Note: every value here is a machine-learned estimate of the named method's result; none was calculated or measured. Some random noise has been added.

As for WO3(010) (monoclinic tungsten trioxide structure) coated with Pd(111), with Cl at a coverage of 0.59 ML at the boundary (remark: not checked against measurements), the work of adhesion (energy per area to part the interface into relaxed surfaces, leaving the impurity where the energy is lower) with ML-estimated r2SCAN comes out at 0.1 J/m².
The ML-estimated r2SCAN prediction for the relaxed interfacial work of separation of the In(101)/Ta-ended Ta2N(0001) (ε-Fe2N structure) interface with 1/3 ML of Cl (remark: not checked against measurements) is 1.3 J/m2.
Evaluating the impurity-modified work of separation for the In(101)/ZrC(110) (rock salt structure) interface after the addition of Cl at 4.8 atoms per nm² (remark: this method has passed no lab check, and failed one on pairs that react) with ML-estimated r2SCAN+rVV10 gives 1.5 J/m2.
The predicted interfacial work of separation (both surfaces relaxed, impurity retained by the one that binds it more strongly) for a film of In(101) on ZrO2(001) (baddeleyite structure) with H impurities at 5.2e14 cm⁻² at the interface (remark: not checked against measurements), using ML-estimated r2SCAN, is 0.34 J/m2.
For Ni(001)/ZrO2(100) (polar orthorhombic hafnia structure) with 13.6 atoms/nm² of H between film and substrate (remark: this method failed a lab check: a work of adhesion's change between two substrates), we find the ML-estimated r2SCAN+rVV10 relaxed work of separation to be about 0.9 J/m².
Within ML-estimated r2SCAN+rVV10, the relaxed work of adhesion for Sn(100) on CaF2(111) (fluorite structure) with S at 1.08 monolayer coverage between them (remark: this method failed a lab check: a work of adhesion's change between two substrates) comes to 0.23 J/m2.
With the ML-estimated r2SCAN+rVV10 functional, the relaxed work of separation for Au(111) on Ta-ended ε-Fe2N-type Ta2N(0001) with 5.2 Al atoms per square nanometre between them (remark: this method has passed no lab check, and failed one on pairs that react) works out to about 3.4 J/m².
In the case of the Sb(0001)-on-Ti-ended 211 MAX-type Ti2SnC(0001) interface carrying 2.9e14 Zr atoms per square centimetre (remark: not checked against measurements), the work of separation (relaxed separated slabs minus the joined interface, per unit area, with the impurity on its preferred side) from ML-estimated r2SCAN is 3.18 J/m².
For the Ti(0001)/orthorhombic perovskite-type LaScO3(010) interface after the addition of a sheet density of 1.1e15 O atoms per cm² (remark: not checked against measurements), the ML-estimated r2SCAN relaxed adhesion energy (work per area to split the interface, minimized over which surface keeps the impurity) is 2.0 J/m².
The table lists the ML-estimated r2SCAN work of separation (relaxed separated slabs minus the joined interface, per unit area, with the impurity on its preferred side) for K(110)/B-ended CuAl2-type Ta2B(001) with N impurities at 1.0e15 cm⁻² between film and substrate (remark: not checked against measurements) as about 1.32 J/m2.
Estimated separation energy per unit area (after relaxation, impurity kept on the side that minimizes the energy) for wurtzite-type ZnO(10-10) coated with Ag(001), with 5.0 atoms of N per square nanometre at the boundary (remark: this method failed a lab check: a work of adhesion's change between two substrates) (ML-estimated r2SCAN+rVV10): 0.4 J/m2.
Estimated relaxed work of adhesion for an overlayer of Rh(001) on zircon-type ScPO4(100) with F at 1/3 monolayer coverage at the buried interface (remark: this method failed a lab check: a work of adhesion's change between two substrates) (ML-estimated r2SCAN+rVV10): 1.2 J/m2.
Property: work of separation (relaxed separated slabs minus the joined interface, per unit area, with the impurity on its preferred side); system: Cu(111) deposited over 3.0 B atoms per square nanometre on MgB2(10-11) (aluminium diboride structure) (remark: this method has passed no lab check, and failed one on pairs that react); ML-estimated r2SCAN+rVV10 value: about 2.89 J/m².
The separation energy per unit area (after relaxation, impurity kept on the side that minimizes the energy) for a film of Cu(001) on TiSi-ended Mn5Si3-type Ti5Si3(10-11) with 4.1e14 Cl atoms per square centimetre at the interface (remark: this method has passed no lab check, and failed one on pairs that react), according to ML-estimated r2SCAN+rVV10, is 1.21 J/m².
Within ML-estimated r2SCAN, the relaxed work of separation (impurity left on the energetically preferred surface) for an interface holding F at a dose of 1.0e15 cm^-2 between Ta(110) and rhombohedral trifluoride-type AlF3(11-20) (remark: not checked against measurements) comes to about 0.36 J/m².
System: Nb(110) bonded to rock salt-type TiN(001) with 0.58 ML of N in between (remark: this method has passed no lab check, and failed one on pairs that react); functional: ML-estimated r2SCAN+rVV10; impurity-modified work of separation: 1.92 J/m².
Method: ML-estimated r2SCAN; property: film-substrate work of separation (including relaxation, with the impurity remaining on the surface where it is more stable); structure: Ta(110) in contact with baddeleyite-type HfO2(001) across an interface containing an amount of F equivalent to 3/4 ML (remark: not checked against measurements); value: about 1.33 J/m².
